compound; symmetry; case; theory; remark; result
ZnPdTi2; I4/mmm; -; ML-r²SCAN; -; ħω_p 4.36 eV
Rh3Pt6Ir3Co(111) surface; Cm; -; ML-r²SCAN; -; work function Φ 5.08 eV
W2SrO7; P2_1/c; temperature: 300; ML-r²SCAN; -; direction-averaged phonon thermal conductivity of the isotopically pure crystal at 300 K from the Boltzmann transport equation with r2SCAN 1.18 W/mK
single-layer PdS2 in contact with Mg(0001); -; -; ML-r²SCAN+rVV10 with HSE06 band edges; this method failed a lab check; ΦBn 0.75 eV
non-crystalline Al2O3–ZrO2–La2O3 (51.6 mol% Al2O3, 38.7 mol% ZrO2, 9.7 mol% La2O3); -; -; ML-r²SCAN; a learned potential made the glass; zero-frequency dielectric constant 14.3
AgRhCa2N; P4/mmm; -; ML-r²SCAN; -; ħω_p 4.83 eV
Ca3Sr12Se5S10; P2_1; -; ML-HSE06; -; ε_inf 4.43
Co11InMn4Dy2; P3; -; ML-r²SCAN; -; ħω_p 2.69 eV
CaGeO3; Pnma; substitutional antimony on the germanium site (SbGe); ML-DD-RSH-CAM; further charges may be stable; donor level (+1/0) above Ev 5.23 eV
AlMgCaLiS4; Pc; substitutional nitrogen on the sulfur site (NS), under the most favorable growth conditions for the defect; ML-r²SCAN with HSE06 band edges; further charges may be stable; formation energy for EF in the middle of the band gap 1.77 eV
Mo2V2O11; P-1; -; ML-r²SCAN; -; ε_inf 5.90
Zn3P2S8; C2; -; ML-HSEsol; -; heat of formation -0.55 eV/atom